Machine-learning estimates, not calculations

* 4H-SiC, B on the Si site next to substitutional Se on the C sublattice: estimated HSE06 binding energy (positive if they attract) (Fermi level at the valence band's top) 1.92 eV
* monoclinic HfO2, Fe on Hf's site next to Ti on Hf's site: ML-HSE06 neutral binding energy 0.11 eV
* wurtzite AlN, Se substituting for N and an extra Li atom between lattice sites on neighbouring sites: ML-HSE06 E_B (neutral) 1.29 eV
* HfZrO4 [Pc], Al replacing a Hf atom paired with substitutional Si on the Zr sublattice, an ordered alloy: ML-predicted HSE06 (remark: shallow levels aren't counted) +2/+1 level relative to the VBM 0.63 eV
* molybdenite (MoS2) [P63/mmc], Sr_Mo substitutional defect and a single Mo vacancy on neighbouring sites: ML-estimated HSE06 reaction energy gain for Sr_Mo(-2) + v_Mo(-1) → Sr_Mo–v_Mo(-3) 1.18 eV
* θ-Al2O3, Ta on Al's site next to a vacancy of O: ML-estimated HSE06 (remark: shallow levels aren't counted) -1/-2 level relative to the VBM 6.23 eV
* diamond cubic Si [Fd-3m], complex of a H atom at an interstitial site and a Na interstitial: surrogate HSE06 association energy for H_i(+1) + Na_i(+1) → H_i–Na_i(+2) -0.32 eV
* crystalline InGaZnO4, with Ga and Zn ordered in rows, Li_Ga-Cr_i complex: ML-estimated HSE06 stabilization energy of the pair in Li_Ga(-2) + Cr_i(+1) → Li_Ga–Cr_i(-1) 1.63 eV
* wurtzite GaN, 1NN complex of a single Fe interstitial with Y at a site normally held by Ga: ML-predicted HSE06 binding energy of the pair in charge state +2 0.28 eV
* α-quartz SiO2, Ag replacing a Si atom paired with a Se_O substitution: ML-HSE06 stabilization energy of the pair in Ag_Si(+1) + Se_O(+2) → Ag_Si–Se_O(+3) 6.34 eV
* TaC, Sr_Ta–V_Ta pair, rock-salt: surrogate r2SCAN migration barrier 4.72 eV
* c-In2O3, sodium substituting for indium paired with an extra, interstitial lithium atom: ML-HSE06 (remark: shallow levels aren't counted) 0/-1 charge-state transition energy above the VBM 0.6 eV